Surrogate-model predictions for materials that may not exist (not calculations):

With ML-r²SCAN, we obtain for PaNb$_7$B$_8$O$_{32}$ (I-42m, tetragonal) a high-frequency dielectric constant ε$_∞$ of 5.16. Calculations on YHfF7 (P21) with ML-r²SCAN yield an electronic part of the relative permittivity at the r²SCAN level of 2.17. With ML-r2SCAN+rVV10 and PBEsol+U, we obtain for MnBiS$_2$Cl (Pnma, orthorhombic) a high-frequency dielectric constant ε$_∞$ of 8.5. With ML-r2SCAN and r2SCAN+rVV10, we obtain for Cs$_2$ZnCd$_4$In$_2$HgSe$_{10}$ (I-4, tetragonal) a high-frequency dielectric constant ε$_∞$ of 6.18. With ML-HSE, we obtain for SrMg2TiTaN5 (Cc) a high-frequency dielectric constant ε$_∞$ of 5.31. Calculations on ZnCo3O7 (R-3) with ML-r2SCAN+U and HSE06 yield a high-frequency dielectric constant ε$_∞$ of 7.35. With ML-r²SCAN, we obtain for MgHg$_3$As$_{16}$ (P2$_1$, monoclinic) a high-frequency dielectric constant ε$_∞$ of 13.5. With ML-r²SCAN, we obtain for In(SeO4)(OH) (Pnma) an electronic part of the relative permittivity at the r²SCAN level of 2.98.